# Learned estimates of DFT results for real and hypothetical materials (not simulated directly)

Calculations on Fe2SbTe3 (space group Pm) with ML-r²SCAN (remark: without LO-TO splitting) yield a maximum zone-center phonon frequency (no LO-TO splitting) of 236 1/cm.